Properties predicted by machine learning for known or invented materials (not first-principles results):

orthorhombic zirconium niobium boride Zr$_2$NbB$_2$(130) surface (#65)
functional: ML-DFT (r2SCAN)
surface energy: 2.40 J/m2